Crystal & Symmetry & System & Method & Remark & Result \\
\hline
Ti2CuBa2 & P4/mbm & (110) surface & ML-DFT (r2SCAN) & - & E_vac − E_F 2.29 eV \\
CsIn2SbAs & Pmmn & - & ML-DFT (PBEsol) & - & bulk resistivity at room temperature 43.6 μΩ·cm \\
AlAsSb (Sb content 68.75%)–In0.25Ga0.75As0.0625Sb0.9375 heterointerface, coherently strained to (001)-oriented GaSb & - & - & ML-HSE06 + SOC & this method failed a lab check & conduction band offset of the second layer with respect to the first layer -0.41 eV \\
Cs3(O2)2 & P-1 & - & ML-r²SCAN+rVV10 & - & bulk modulus K 20.2 GPa \\
AgCuGa2O4 & P-6m2 & Si on Ga's site, in the growth that favours it most & ML-r²SCAN with HSE06 band edges & further charges may be stable & E_form (E_F at midgap) 1.33 eV \\
SnONH & C2/m & - & ML-r²SCAN+rVV10, quasi-harmonic to first order & - & α_V/3 at 300 K (r2SCAN) 6.6 ×10⁻⁶ K⁻¹ \\
TiAl(101) on B2O3(01−11) (trigonal boria structure) & - & - & ML-r²SCAN+rVV10 & this method failed a lab check & work of separation 0.57 J m-2 \\
β-AlGaO3–β-(Al0.75Ga0.25)2O3 heterointerface, coherently strained to (001)-oriented β-Ga2O3 & - & - & an ML model of a dielectric-dependent hybrid + SOC & this method failed a lab check & conduction band offset of the second layer with respect to the first layer 0.37 eV \\
LiNbSn2GeO9 & C2/c & (100) surface & ML-RPBE & - & ΔE_NH3* (RPBE) -1.11 eV \\
AlAsSb (Sb content 37.5%)–InAsP (P content 81.25%) heterointerface, coherently strained to (001)-oriented In0.4375Ga0.5625As & - & - & ML-HSE06 + SOC & this method failed a lab check & conduction band offset of the second layer with respect to the first layer -0.61 eV \\
In0.5Al0.4375Ga0.0625P/In0.625Ga0.375P on GaAs(001) & - & - & ML-HSE06 + SOC & this method failed a lab check & valence band offset of the first layer with respect to the second layer -0.29 eV \\
Ta0.52Si0.48O1.968N0.195 glass & - & - & ML-hybrid DFT (HSE06) & a learned potential made the glass & predicted band gap (tail states included) 4.07 eV \\
Ni5AuSe8 & F-43m & - & ML-DFT (r2SCAN) & - & plasma frequency 2.86 eV \\
Ge21Si34Te45 glass & - & - & ML-r²SCAN+rVV10 & a learned potential made the glass & Young's modulus 33.2 GPa \\
Co10Sn2Ge3Sb6P4 & P-3m1 & (01-11) surface & an ML model of the study of adsorption in HSE06 (starting from r²SCAN's structures) & - & fluorine adsorption energy calculated with the HSE06 hybrid functional -0.52 eV \\
silver gallium aluminum telluride (Ag2GaAlTe4) & I-4 & substitutional magnesium impurity at the gallium site (Mg(Ga)) & ML-r²SCAN+rVV10 with HSE06 band edges & further charges may be stable & acceptor ionization energy (-1/0) 0.03 eV \\
Ag7Mg9 intermetallic & Pm-3m & - & ML-DFT (LDA) & - & modulus of rigidity (G) 31.6 GPa \\
LiMgGaO3 & Imm2 & (010) surface & ML-DFT (r2SCAN) & - & IP 5.65 eV \\
HfZnFePt2Rh2 & Cm & - & ML-DFT (r2SCAN) & - & modulus of rigidity (G) 73 GPa \\
Pt3Ga on diamond(111) & - & - & ML-DFT (r2SCAN) & - & areal energy density of the interface 3.50 J m-2 \\
In in the Ta matrix (T = 850 K) & - & - & ML-DFT (r2SCAN) & - & grain-boundary segregation free energy ΔG_seg -0.34 eV \\
Bi6HfO8(PO4)2 & C2 & Hf_P–P_Hf double antisite, charge: 0 & ML-DFT (r2SCAN) & - & antisite pair formation energy (nearby sites) 2.27 eV \\
Ca3ScBi3 intermetallic & P21/c & (001) surface & ML-r²SCAN+rVV10 & - & surface energy per unit area 0.60 J m-2 \\
NaNO3·3H2O & Cmcm & (110) surface, from the bulk band edges & ML-r²SCAN+rVV10 & - & IP 6.85 eV \\
β-Al1.25Ga0.75O3/β-Ga2O3 on β-Ga2O3(001) & - & - & an ML model of a dielectric-dependent hybrid + SOC & this method failed a lab check & conduction band offset of the second layer with respect to the first layer -1.10 eV \\
AlAsO4 (aluminum orthoarsenate) & C2221 & (131) surface, from the bulk band edges & ML-DFT (r2SCAN) & - & IP 9.25 eV \\
Si2Se3S & Cm & Al on Si's site & ML-hybrid DFT (HSE06) & further charges may be stable & acceptor ionization energy (-1/0) 0.68 eV \\
Zn3In3Ag12As7S24 & P1 & - & ML-DFT (r2SCAN) & without LO-TO splitting & ω_max(Γ) 373 cm⁻¹ \\
sodium copper oxide (NaCu2O3) & Cmmm & - & ML-r²SCAN+U & - & modulus of rigidity (G) 37.3 GPa \\
Lu3ErC3 & R3c & (11-20) surface & ML-DFT (r2SCAN) & - & surface energy per unit area 1.78 J m-2 \\
MgSc5In4 intermetallic & P4/mmm & - & ML-DFT (r2SCAN) & - & plasma frequency 2.92 eV \\
potassium cadmium tin bromide (K2CdSnBr6) & R3 & (3-1-27) surface & ML-r²SCAN+rVV10 & - & IP 5.88 eV \\